Surrogate-model predictions

Within surrogate r2SCAN, migration of interstitial P in Cu2O (Pn-3m) (cuprite, charge +3) is found to have a kinetic barrier to long-range diffusion of 0.95 eV.

Li replacing a Zr atom beside C in place of one O atom in Hf0.5Zr0.5O2 in hafnia's polar orthorhombic form, with Hf and Zr in alternate (001) planes was studied in ML-HSE06, where its fixed-charge binding energy for C_O(0) + Li_Zr(-3) → C_O–Li_Zr(-3) equals 0.57 eV.

Within estimated r2SCAN, Ca migration by the vacancy mechanism in CdTe (F-43m) (zinc-blende, on Cd's site, paired with a vacancy of Cd, charge -2) is found to have an energy barrier for diffusion (excluding formation) of 1.3 eV.

Within surrogate HSE06, Ti occupying one Ga site in the first coordination shell of substitutional Ag on the Ga site in wurtzite GaN (remark: shallow levels aren't counted) is found to have a +1/0 level relative to the VBM of 0.46 eV.

Within ML-estimated HSE06, Y on Mo's site next to interstitial N in bulk 2H-MoS2 is found to have a Fermi-level-dependent binding energy at the valence band's top of 1.07 eV.

Within ML-estimated HSE06, a nearest-neighbor pair of interstitial manganese and carbon substituting for oxygen in monoclinic ZrO2 (P21/c) is found to have a pair binding energy for a Fermi level at the host's own trapped hole's level of -4.51 eV.

The Mg-on-C substitution adjacent to Hf occupying one Si site in 4H-SiC was studied in estimated HSE06 (remark: shallow levels aren't counted), where its 0/-1 level relative to the VBM equals 1.71 eV.

A Ti_Al substitution beside Fe substituting for Al in zinc-blende AlAs (F-43m) was studied in estimated HSE06 (remark: shallow levels aren't counted), where its +1/0 ionization level above the VBM equals 0.66 eV.

Within ML-estimated HSE06, one Li atom in an interstitial position and the Ga-on-Zn substitution side by side in wurtzite ZnO (P63mc) is found to have a reaction energy gain for Ga_Zn(+1) + Li_i(+1) → Ga_Zn–Li_i(+2) of -0.56 eV.

Within ML-predicted r2SCAN, N-site Ru with an adjacent N vacancy in TiN (Fm-3m) (rock-salt) is found to have a kinetic barrier to long-range diffusion of 3.9 eV.

Within ML-HSE06, a complex of niobium at a lanthanum site and a Cu_i interstitial in hexagonal La2O3 is found to have a fixed-charge binding energy for Nb_La(-1) + Cu_i(-1) → Nb_La–Cu_i(-2) of 0.83 eV.

The S interstitial, q = +2 in rhombohedral YOF was studied in ML-HSE06, where its kinetic barrier to long-range diffusion equals 1.46 eV.

Within ML-HSE06, a complex of As replacing an O atom and Ga replacing a Ti atom in anatase TiO2 is found to have a binding energy evaluated at the conduction band's bottom of 0.32 eV.

S on O's site next to interstitial C in monoclinic HfO2 was studied in ML-estimated HSE06, where its binding energy (positive if they attract) (S_O(+4) + C_i(+4) → S_O–C_i(+8)) equals -2.36 eV.

Within ML-predicted HSE06, a complex of a F_O substitution and a Nb_Al substitution in rhombohedral LaAlO3 (R-3c) (remark: shallow levels aren't counted) is found to have a (+1/0) level measured from the valence band maximum of 5.17 eV.

Within estimated HSE06, a pair made of substitutional Au and substitutional vanadium in diamond-cubic Ge (Fd3̄m, No. 227) (remark: shallow levels aren't counted) is found to have a (0/-) CTL above the VBM of 0.37 eV.

Within estimated HSE06, a complex of B substituting for Al and Sn in place of one Al atom in wurtzite AlN is found to have a pair binding energy for a Fermi level at the valence band's top of -0.33 eV.

One Cu atom in an interstitial position immediately neighbouring the K_i defect in α-Al2O3 was studied in estimated HSE06 (remark: shallow levels aren't counted), where its transition level above valence band (0/-2) equals 8.01 eV.

Within ML-predicted HSE06, interstitial Co immediately neighbouring a single Si atom replacing In in InGaZnO4 (P2/m) (an ordered alloy) is found to have a binding energy with the Fermi level at mid-gap of -0.26 eV.

Cu replacing a Si atom beside a Be atom occupying a Si site in alpha-quartz SiO2 (P3221) was studied in ML-predicted HSE06, where its complex binding energy with E_F at the conduction band's bottom equals -2.95 eV.

Within surrogate HSE06, the Be_Y-Na_i pair in bixbyite Y2O3 (remark: shallow levels aren't counted) is found to have a transition level above valence band (+1/0) of 1 eV.

Migration of interstitial F in GaSb (F-43m) (zinc-blende, charge +1) was studied in ML-HSE06, where its migration energy equals 1.29 eV.

Within ML-estimated HSE06, Sc on Ti's site next to Sn on Sr's site in tetragonal SrTiO3 is found to have a charge-neutral pair binding energy of 2.18 eV.

Within estimated HSE06, a Si atom occupying a Ge site next to the Si vacancy in SiGe, ordered as zinc blende (the real alloy is random) (remark: shallow levels aren't counted) is found to have a +1/0 level relative to the VBM of 0.12 eV.

Within ML-predicted HSE06, the C-on-O substitution directly beside the Na_i defect in beta-Ga2O3 (C2/m) is found to have a binding energy of the neutral pair of 0.74 eV.

Within ML-HSE06, Ag on Si's site next to interstitial Cl in silicon (remark: shallow levels aren't counted) is found to have a transition level above valence band (0/-1) of 0.9 eV.

The 1NN complex of a vacancy left by a missing O atom with the In-on-Si substitution in sinoite (Si2N2O) was studied in surrogate HSE06 (remark: shallow levels aren't counted), where its energy of the -1/-2 transition above the valence band top equals 6.49 eV.

Within estimated HSE06, the nearest-neighbour configuration of substitutional Se on the O site and an extra Fe atom between lattice sites in c-In2O3 is found to have a binding energy (attraction positive) for Se_O(0) + Fe_i(+1) → Se_O–Fe_i(+1) of 0.13 eV.

Within ML-estimated HSE06, Ge in place of one Si atom next to Ni replacing a Si atom in HfSiO4 (I41/amd) (remark: shallow levels aren't counted) is found to have a transition level above valence band (+2/+1) of 0.45 eV.

Within surrogate HSE06, a Zn atom occupying an In site next to a Cu_i interstitial in zinc-blende InP is found to have a binding energy (positive if they attract) (Fermi level at the valence band's top) of 0.52 eV.

Within ML-predicted HSE06, substitutional Zn on the Mg site and one Fe atom in an interstitial position on neighbouring sites in rock-salt MgO is found to have a binding energy in the neutral charge state of 0.48 eV.

Interstitially diffusing C in charge state +4 in ZrSiO4 (zircon-type) was studied in ML-predicted r2SCAN, where its activation energy for migration equals 1.89 eV.